## orthorhombic Na3AlP2 (Ibam)
ML-DFT-HSE06 results
optical reflectivity at photon energies below E_g: 0.17

## monoclinic Ca2BiSbO6 (C2/m)
ML-DFT-r2SCAN results
optical reflectivity at photon energies below E_g: 0.13